Machine-learning estimates for materials that may not exist:

ML-r2SCAN+rVV10 with HSE06 band edges run on P6/mmm YB₂(112̄0) deposited on P6₃mc AlN(101̄0) (remark: this method failed a lab check) finished: n-type Schottky barrier height = 2.33 eV
ML-r2SCAN+rVV10 run on YInTe₃ (#40) (remark: without LO-TO splitting) finished: maximum zone-center phonon frequency (no LO-TO splitting) = 195 1/cm
ML-r2SCAN meta-GGA run on CoPd₃ (#139) finished: enthalpy of formation = 0.01 eV per atom
ML-r2SCAN meta-GGA run on BaAl₄Cd(112̄0) surface (#187) finished: workfunction = 3.64 eV
ML-r2SCAN meta-GGA run on MoPt₃ (#194), Pt/Mo site exchange, charge: 0 finished: energy required to interchange two atoms on nearby lattice sites = 1.26 eV
ML-r2SCAN meta-GGA run on Rb2AuClF8 (Immm) finished: effective mass (holes) = 9.9 m₀
ML-r2SCAN meta-GGA run on a-Si₀.₈₅Y₀.₁Al₀.₀₅O₁.₀₂₃N₀.₆₀₁ (remark: a learned potential made the glass) finished: per-atom formation energy = -2.22 eV per atom
ML-r2SCAN meta-GGA run on Ir₃InGa₂(112̄0) surface (#164) finished: surface energy = 1.15 J m⁻²
ML-r2SCAN+rVV10 run on Au₂In₂Se₃S(100) surface (#5) finished: surface energy = 0.43 J m⁻²
ML-r2SCAN+rVV10 with HSE06 band edges run on Imm2 Cu₂GeTe₃(101) deposited on C2/c LuNbO₄(010) (remark: this method failed a lab check) finished: n-type Schottky barrier height = 1.00 eV
ML-r2SCAN, quasi-harmonic to first order run on Sr₄Al₂Zn (#166) finished: average linear CTE at 300 K (r2SCAN) = 19.1 ×10⁻⁶ K⁻¹
ML-HSE06 hybrid DFT run on Sc₅O₈ (#29) finished: estimated Eg = 2.29 eV
ML-r2SCAN meta-GGA run on amorphous Te51Co49 oxide (remark: a learned potential made the glass) finished: static k value = 16.8
ML-r2SCAN meta-GGA run on amorphous Co54Fe37B9 (remark: a learned potential made the glass) finished: ρ = 8.16 g/cm³
an ML model of a learned potential run on a-Si₀.₄₅Al₀.₄₂Ta₀.₁₃O₁.₄₉₁N₀.₂₄₃ finished: ρ = 3.39 g/cm³
ML-r2SCAN+rVV10 run on ZrCl₃ (#193) finished: effective mass (holes) = 0.74 m₀
ML-r2SCAN meta-GGA run on BaH₂Te₂O₈ (#14) finished: optical dielectric constant = 3.14
ML-DD-RSH-CAM run on Ag₃AuSe₂ (#214), substitutional Sr impurity at the Ag site (SrAg) (remark: further charges may be stable) finished: (+/0) level relative to the valence band maximum = 0.92 eV
ML-r2SCAN meta-GGA run on Sr₂EuNbO₆ (#225) finished: effective mass (holes) = 2.42 m₀
ML-r2SCAN meta-GGA run on Fr₂Na₄H₇Pt (#91) finished: electron effective mass m* = 1.01 m₀
ML-r2SCAN+rVV10 with HSE06 band edges run on Im3̄m Ta(100) deposited on Fm3̄m BaF₂(111) (remark: this method failed a lab check) finished: n-type Schottky barrier height = 1.70 eV
ML-r2SCAN+rVV10 run on BaSb2Te4 (P63mc) finished: bulk modulus K = 30.3 GPa
ML-r2SCAN meta-GGA run on ScAuGe (#186), neutral Au vacancy defect (VAu), gold chemical potential at its upper limit finished: E_form = 1.11 eV
ML-r2SCAN+rVV10 run on BaAsS₃ (#14), for T = 300 K finished: isotopically pure lattice thermal conductivity = 1.14 W/m·K
ML-r2SCAN on a learned potential's paths run on Gd3Lu5O12 (Ia-3d), Gd migration by the vacancy mechanism, charge: 3, path: the easiest finished: diffusion energy barrier = 2.82 eV
ML-HSE06 with spin–orbit coupling run on GaAs/Ge₀.₈₁₂₅Si₀.₁₈₇₅ interface, pseudomorphic on In₀.₆₈₇₅Al₀.₃₁₂₅P(110) (remark: this method failed a lab check) finished: valence band offset Ev(GaAs) − Ev(Si₀.₁₈₇₅Ge₀.₈₁₂₅) = -0.47 eV
ML-r2SCAN meta-GGA run on amorphous SiO2/HfO2 with an oxide layer of 75% Gd and 25% V (remark: a learned potential made the glass; this method failed a lab check; the HfO2 is largely crystalline) finished: ΔVT = -0.342 V
ML-r2SCAN meta-GGA run on Ce₆Nd₂GeAs₆O₃₂ (#166) finished: elastic shear modulus = 62 GPa
ML-r2SCAN and HSE06 run on CuZn(SO₄)₂ (#14) finished: static εr = 7.5
ML-r2SCAN meta-GGA run on CuPt₂Zn₄ (#227) finished: bulk resistivity at room temperature = 11.7 μΩ cm
ML-r2SCAN+rVV10 with HSE06 band edges run on P4/mmm PdHg(101) deposited on Pa3̄ PtP₂(100) (remark: this method failed a lab check) finished: n-type Schottky barrier height = 1.04 eV
ML-r2SCAN meta-GGA run on Bi in Ti at 550 K finished: GB segregation free energy = -0.39 eV